Surrogate-model predictions

Nb(110) on MoSi2(110) (molybdenum disilicide structure) by ML-predicted r²SCAN+rVV10 (remark: this method has passed no lab check, and failed one on pairs that react) => work of separation 4.4 J/m²
copper indium diselenide (101) on tetragonal germanium dioxide (110) by ML-predicted r²SCAN+rVV10 => work of separation 0.9 J/m²
chromium aluminum carbide (0001) on pentamolybdenum trisilicide (101) by ML-predicted r²SCAN+rVV10 => work of separation 5.3 J/m²
Ta$_{3}$Al$_{2}$C(110) on LaPd$_{3}$(110) by ML-predicted r²SCAN+rVV10 => work of separation 4.4 J/m²
YMg(111) on LaMg(111) by ML-predicted r²SCAN+rVV10 => work of separation 2.3 J/m²
zirconium nitride (100) on lanthanum tristannide (111) by ML-predicted r²SCAN+rVV10 => work of separation 1.4 J/m²
strontium stannate (010) on gallium arsenide (110) by ML-predicted r²SCAN+rVV10 => work of separation 1.3 J/m²
YMg(100) on titanium trialuminide (101) by ML-predicted r²SCAN+rVV10 => work of separation 2.8 J/m²
YbIn(111) on NaScO$_{2}$(10$\bar{1}$4) by ML-predicted r²SCAN+rVV10 (remark: this method failed a lab check: work of separation) => work of separation 0.8 J/m²
hexagonal cobalt(0001) on SrZrN$_{2}$(10$\bar{1}$4) by ML-predicted r²SCAN+rVV10 (remark: this method failed a lab check: work of separation) => work of separation 1.2 J/m²
nickel(110) on scandium aluminate (100) by ML-predicted r²SCAN+rVV10 (remark: this method failed a lab check: work of separation) => work of separation 2 J/m²
gold(111) on platinum(II) sulfide (101) by ML-predicted r²SCAN+rVV10 (remark: this method failed a lab check: work of separation) => work of separation 1.5 J/m²
HfMo$_{2}$(111) on boron arsenide (110) by ML-predicted r²SCAN+rVV10 (remark: this method failed a lab check: work of separation) => work of separation 3.6 J/m²
AlB2-type yttrium disilicide (10$\bar{1}$0) on Ti$_{5}$Al$_{2}$C$_{3}$(0001) by ML-predicted r²SCAN+rVV10 => work of separation 3.6 J/m²
Pm-3m ScRh3(100) on P-3m1 La2O2S(01-11) by ML-predicted r²SCAN+rVV10 (remark: this method failed a lab check: work of separation) => work of separation 1.7 J/m²
I4/mmm TiAl3(001) on Fm-3m HfB12(111) by ML-predicted r²SCAN+rVV10 => work of separation 5.6 J/m²
lithium fluoride (100) on cubic zinc sulfide (100) by ML-predicted r²SCAN+rVV10 => work of separation 0.4 J/m²
P42/mnm Ti2N(110) on Fm-3m TaN(100) by ML-predicted r²SCAN+rVV10 => work of separation 4 J/m²
dititanium nitride (210) on chromium nitride (100) by ML-predicted r²SCAN+rVV10 (remark: this method failed a lab check: work of separation) => work of separation 3.4 J/m²
Cu$_{3}$Sn(100) on potassium hexafluorosilicate (111) by ML-predicted r²SCAN+rVV10 (remark: this method failed a lab check: work of separation) => work of separation 0.2 J/m²
R-3m Sb2Te2Se(0001) on C2/m AlNbO4(110) by ML-predicted r²SCAN+rVV10 => work of separation 0.3 J/m²
Fm-3m CoSi2(110) on Pnma NdRhO3(100) by ML-predicted r²SCAN+rVV10 (remark: this method failed a lab check: work of separation) => work of separation 3.1 J/m²
Pt$_{2}$Si$_{3}$(0001) on ZrRu(111) by ML-predicted r²SCAN+rVV10 => work of separation 4.1 J/m²
TiAl-terminated antiperovskite-type Ti$_{3}$AlN(111) covered by scandium(0001) by ML-predicted r²SCAN+rVV10 (remark: this method has passed no lab check, and failed one on pairs that react) => work of separation 3.4 J/m²
palladium monogermanide (101) on KSmS$_{2}$(0001) by ML-predicted r²SCAN+rVV10 (remark: this method failed a lab check: work of separation) => work of separation 0.3 J/m²
Nb$_{5}$Te$_{4}$(110) on LaMg$_{3}$(100) by ML-predicted r²SCAN+rVV10 => work of separation 1.3 J/m²
calcium chloride (010) on ScNiSb(110) by ML-predicted r²SCAN+rVV10 => work of separation 1.2 J/m²
I4/mmm Hf3Te2(001) on Pnnm CuSe2(010) by ML-predicted r²SCAN+rVV10 => work of separation 0.4 J/m²
yttrium orthoferrite (001) on germanium selenide (001) by ML-predicted r²SCAN+rVV10 => work of separation 0.7 J/m²
nickel antimonide (0001) on titanium(0001) by ML-predicted r²SCAN+rVV10 => work of separation 4.3 J/m²
Pd$_{20}$Te$_{7}$(11$\bar{2}$0) on SrHg(100) by ML-predicted r²SCAN+rVV10 => work of separation 2.3 J/m²
tantalum phosphide (101) on silver indium telluride (110) by ML-predicted r²SCAN+rVV10 (remark: this method failed a lab check: work of separation) => work of separation 1.7 J/m²